Machine-learning estimates, not calculations

At the surrogate r2SCAN+rVV10 level, SiO<sub>2</sub>(101) (P4<sub>1</sub>2<sub>1</sub>2) covered by TaS<sub>2</sub>(0001) (P6<sub>3</sub>/mmc) (remark: this method failed a lab check: work of separation) shows a W<sub>sep</sub> of 1 J/m2. At the surrogate r2SCAN+rVV10 level, CaO(100) (Fm-3m) covered by TaSi<sub>2</sub>(0001) (P6<sub>4</sub>22) (remark: this method failed a lab check: work of separation) shows a W<sub>sep</sub> of 1.2 J/m2. According to surrogate r2SCAN+rVV10, NbRh<sub>3</sub>(100) (Pm-3m) covered by HgIn(01-12) (R-3m) has a W<sub>sep</sub> of 3.1 J/m2. At the surrogate r2SCAN+rVV10 level, F-43m CdS(111)A on P-62m CaAgAs(10-10) shows a W<sub>sep</sub> of 1.3 J/m2. According to surrogate r2SCAN+rVV10, PbCl<sub>2</sub>(100) (Pnma) covered by Ag(100) (Fm-3m) (remark: this method failed a lab check: work of separation) has a W<sub>sep</sub> of 0.4 J/m2. According to surrogate r2SCAN+rVV10, TaGe<sub>2</sub>(10-10) (P6<sub>2</sub>22) covered by ZrC(100) (Fm-3m) has a W<sub>sep</sub> of 2.6 J/m2. According to surrogate r2SCAN+rVV10, Cmcm NiB(010) on R-3m B13C2(0001) has a W<sub>sep</sub> of 2.7 J/m2. According to surrogate r2SCAN+rVV10, Gd<sub>3</sub>NbO<sub>7</sub>(010) (Cmcm) covered by C(100) (Fd-3m) has a W<sub>sep</sub> of 2.7 J/m2. According to surrogate r2SCAN+rVV10, Te(10-10) (P3<sub>1</sub>21) covered by B<sub>2</sub>O<sub>3</sub>(01-11) (P3<sub>1</sub>21) has a W<sub>sep</sub> of 0.2 J/m2. At the surrogate r2SCAN+rVV10 level, AgAlTe<sub>2</sub>(103) (I-42d) covered by TiAl(001) (P4/mmm) (remark: this method failed a lab check: work of separation) shows a W<sub>sep</sub> of 2.7 J/m2. At the surrogate r2SCAN+rVV10 level, ZrGe<sub>2</sub>(010) (Cmcm) covered by LaMg<sub>3</sub>(110) (Fm-3m) shows a W<sub>sep</sub> of 2.6 J/m2. According to surrogate r2SCAN+rVV10, AlInP<sub>2</sub>(001) (P-4m2) [zincblende (100)] covered by BaNbO<sub>3</sub>(100) (Pm-3m) (remark: this method failed a lab check: work of separation) has a W<sub>sep</sub> of 1.5 J/m2. At the surrogate r2SCAN+rVV10 level, ScAlCO(01-12) (R-3m) covered by Nb(100) (Im-3m) (remark: this method failed a lab check: work of separation) shows a W<sub>sep</sub> of 2.7 J/m2. At the surrogate r2SCAN+rVV10 level, Cmcm InVO4(010) on P63/mmc MoSe2(0001) shows a W<sub>sep</sub> of 0.4 J/m2. According to surrogate r2SCAN+rVV10, I4/mcm CuAl2(110) on Pm-3m NbIr3(111) has a W<sub>sep</sub> of 4.6 J/m2. According to surrogate r2SCAN+rVV10, Ga<sub>2</sub>Te<sub>5</sub>(101) (I4/m) covered by YGa<sub>2</sub>(10-11) (P6/mmm) (remark: this method failed a lab check: work of separation) has a W<sub>sep</sub> of 1.2 J/m2.